# Approximate values from a learned model for materials that may not exist (not simulated directly)

KPrTe<sub>2</sub>(0001)/BaSiF<sub>6</sub>(11-20) interface
functional: ML-r2SCAN+rVV10 with HSE06 band edges
remark: 4f levels left out
VBO (KPrTe<sub>2</sub> − BaSiF<sub>6</sub>): 7.0 eV

YScO<sub>3</sub>(110)/Li<sub>3</sub>P(0001) junction
functional: ML-r2SCAN+rVV10
remark: this method failed a lab check
interface separation energy: 1.4 J/m^2

Ba<sub>9</sub>Hf<sub>2</sub>SnSe<sub>15</sub> [P6<sub>3</sub>mc]
functional: ML-DFT-r2SCAN
bulk modulus K: 37 GPa

a-La<sub>0.52</sub>Si<sub>0.39</sub>B<sub>0.09</sub>O<sub>1.297</sub>N<sub>0.266</sub>
functional: ML-r2SCAN with HSE06's shift
remark: a learned potential made the glass; this method failed a lab check
estimated optical band gap E<sub>g</sub> from the Tauc plot: 4.7 eV